Estimated by a model fitted to DFT

1. monoclinic HfO2 in P21/c, Ta on Hf's site next to interstitial Cr: estimated HSE06 (remark: shallow levels aren't counted) transition level above valence band (+5/+4) 0.97 eV
2. corundum Al2O3, migration of the rhenium interstitial, q = +2: ML-predicted HSE06 migration barrier 3.47 eV
3. β-Ga2O3 in C2/m, C on Ga's site next to C on O's site: surrogate HSE06 binding energy (positive if they attract) (Fermi level at the conduction band's bottom) 3.17 eV
4. 3C-SiC, vacancy-mediated vanadium diffusion on the carbon sublattice, q = 0: ML-r2SCAN migration barrier 5.09 eV